Predictions of a model fitted to DFT (not first-principles results)

| Crystal | Functional | Remark | EWF [eV] |
|---|---|---|---|
| film of CrBa on a-HfO₂ | ML-r²SCAN | a learned potential made the glass; this method failed a lab check | 3.30 |
| film of CaW on a-Al₂O₃ | ML-r²SCAN | a learned potential made the glass; this method failed a lab check | 3.28 |
| film of WRu on a-HfSiO₄ | ML-r²SCAN | a learned potential made the glass; this method failed a lab check | 4.40 |
| film of Sn₃W on a-Al₂O₃ | ML-r²SCAN | a learned potential made the glass; this method failed a lab check | 4.34 |
| film of Pt₃Ru on a-Al₂O₃ | ML-r²SCAN | a learned potential made the glass; this method failed a lab check | 5.22 |
| film of Ti₃Pd on a-HfO₂ | ML-r²SCAN | a learned potential made the glass; this method failed a lab check | 3.60 |
| film of Ag₃Sn on a-SiO₂ | ML-r²SCAN | a learned potential made the glass; this method failed a lab check | 4.14 |
| film of Mn₃Pd on a-HfO₂ | ML-r²SCAN | a learned potential made the glass; this method failed a lab check | 4.24 |